Estimates, from a fitted model

# ML-estimated refractive index
NiH$_4$(BrO)$_2$: 1.77
NaFe(ZrO$_3$)$_2$ (C2/c): 2.14
SrBr$_2$O$_6$: 1.69
EuTcBiP$_2$O$_{10}$: 1.99
Eu3Sb4O9: 2.16
SrMg$_{1.28}$Be$_{0.72}$Sb$_2$: 3.38
Ba(LiO)$_2$ (P-3m1): 1.86
Li3Nd(PO4)2: 1.67